# ML estimates for known or invented materials

We ran ML-r2SCAN on PmCu3 [P6_3/mmc] (remark: 4f levels left out) and found that its predicted band gap is 0.00 eV.